Estimates for ideal, clean interfaces

formula  functional  remark  work of separation [J/m²]
hexagonal Nb$_{2}$AlC(0001) covered by tetragonal Nb$_{4}$O$_{5}$(100)  estimated r2SCAN+rVV10  -  3.82
monoclinic Ba$_{2}$ZnO$_{3}$(001) covered by rutile-type IrO$_{2}$(101)  estimated r2SCAN+rVV10  this method failed a lab check: work of separation  1.57
full-Heusler Co$_{2}$FeAl(111) covered by D0a Cu$_{3}$Al(021)  estimated r2SCAN+rVV10  -  3.9
cubic MgSe$_{2}$(100) covered by hexagonal InGaO$_{3}$(10$\bar{1}$2)  estimated r2SCAN+rVV10  -  1.15
matlockite-type PbBrF(001) covered by inverse perovskite Ti$_{3}$AlN(110)  estimated r2SCAN+rVV10  this method failed a lab check: work of separation  1.37
cubic Ba$_{3}$SnO(100) covered by face-centered cubic Au(110)  estimated r2SCAN+rVV10  -  1.95
cubic RuAl(100) covered by orthorhombic ScGe$_{2}$(010)  estimated r2SCAN+rVV10  -  5.07
CsCl-type TiTc(110) covered by cubic Ba$_{3}$SnO(100)  estimated r2SCAN+rVV10  -  2.05
Li(110) in contact with LiAlO$_{2}$(100)  estimated r2SCAN+rVV10  this method failed a lab check: a work of adhesion's change between two substrates  0.48
hexagonal AuSn(0001) covered by bcc Cr(100)  estimated r2SCAN+rVV10  -  3.01
Mo(110) in contact with SrMoO$_{4}$(112)  estimated r2SCAN+rVV10  this method failed a lab check: a work of adhesion's change between two substrates  1.32
hexagonal YB$_{2}$(11$\bar{2}$0) covered by cubic SrMg(100)  estimated r2SCAN+rVV10  -  2.1
tetragonal BiOCl(001) covered by B1 LiF(100)  estimated r2SCAN+rVV10  -  0.21
P42/ncm AuBr(001) on P63/mmc AgCoO2(10-10)  estimated r2SCAN+rVV10  -  0.3
P4/mbm Hf3Si2(111) on R-3m RbTmS2(10-11)  estimated r2SCAN+rVV10  this method failed a lab check: work of separation  1.68
tetragonal Nb$_{5}$Se$_{4}$(100) covered by cubic HfN(100)  estimated r2SCAN+rVV10  -  0.88
Pnma Cr3C2(001) on Fd-3m LaRh2(111)  estimated r2SCAN+rVV10  -  3.11
cubic ZrO$_{2}$(110) covered by orthorhombic BaI$_{2}$(001)  estimated r2SCAN+rVV10  -  0.61
Rh(001) in contact with CdF$_{2}$(111)  estimated r2SCAN+rVV10  this method failed a lab check: a work of adhesion's change between two substrates  0.96
Fd-3m Si(100) on Fm-3m Mg2Ge(111)  estimated r2SCAN+rVV10  -  1.33
Y(0001) in contact with MoSi$_{2}$(110)  estimated r2SCAN+rVV10  this method has passed no lab check, and failed one on pairs that react  3.08
rhombohedral RbDyO$_{2}$(0001) covered by cubic AgBr(111)  estimated r2SCAN+rVV10  -  0.53
cubic SrO(100) covered by rhombohedral Ti$_{5}$Al$_{2}$C$_{3}$(0001)  estimated r2SCAN+rVV10  this method failed a lab check: work of separation  0.86
cubic ZnS(110) covered by monoclinic Nb$_{2}$Se(100)  estimated r2SCAN+rVV10  this method failed a lab check: work of separation  0.97